# Learned estimates of DFT results for materials that may not exist

crystal	symmetry	theory	formation enthalpy [eV atom⁻¹]
TlCaSeCl	R3m	ML-r2SCAN+U	-1.77
PuH₁₅C₁₁N₄O₅	P2₁	ML-r2SCAN+rVV10	-0.49
CaLa3Y3Se8	P3m1	ML-r2SCAN+U+rVV10	-2.22
Zr3Ti3NiSb2	P-62m	ML-r2SCAN meta-GGA	-0.61
Ba₂Pt₁₂Ga₇	P-6	ML-r2SCAN meta-GGA	-0.74
rhodium diarsenide (RhAs₂)	P-1	ML-r2SCAN+D4	-0.51
BaGaAl₂S₄	I422	ML-r2SCAN meta-GGA	-1.31
NaCoPtO₄	Pnma	ML-r2SCAN+rVV10	-1.18